Machine-learning estimates, not calculations

hexagonal yttrium disilicide (11-20) on top of sodium bromide (110) by ML-predicted r2SCAN+rVV10 (remark: this method failed a lab check: work of separation) → work of separation 0.37 J/m²
P-62m Pt2Ge(10-10) on Fm-3m DyH2(110) by ML-predicted r2SCAN+rVV10 → work of separation 2.71 J/m²
strontium(111) in contact with rock salt-structured sodium fluoride (110) by ML-predicted r2SCAN+rVV10 (remark: this method failed a lab check: a work of adhesion's change between two substrates) → work of separation 0.56 J/m²
barium trisulfide (100) on top of CaGa2As2(11-20) by ML-predicted r2SCAN+rVV10 → work of separation 0.91 J/m²
MgSe2(100) on top of praseodymium oxyiodide (001) by ML-predicted r2SCAN+rVV10 → work of separation 0.21 J/m²
P63/mmc Ti2AlC(0001) on P42/nmc HfO2(101) by ML-predicted r2SCAN+rVV10 (remark: this method failed a lab check: work of separation) → work of separation 2.5 J/m²
rhodium monotelluride (10-10) on top of rhenium(10-10) by ML-predicted r2SCAN+rVV10 → work of separation 2.68 J/m²
SrBi2O4(100) on top of cesium hexachlorostannate (110) by ML-predicted r2SCAN+rVV10 → work of separation 0.18 J/m²
LuIr2(110) on top of iridium oxide (110) by ML-predicted r2SCAN+rVV10 → work of separation 3.45 J/m²
iridium(110) on top of molybdenum diphosphide (010) by ML-predicted r2SCAN+rVV10 → work of separation 3.7 J/m²
cuprous oxide (110) on top of InGaAs2(112) [zincblende (110)] by ML-predicted r2SCAN+rVV10 → work of separation 1.35 J/m²
AgLaOS(001) on top of bismuth indate (010) by ML-predicted r2SCAN+rVV10 → work of separation 1 J/m²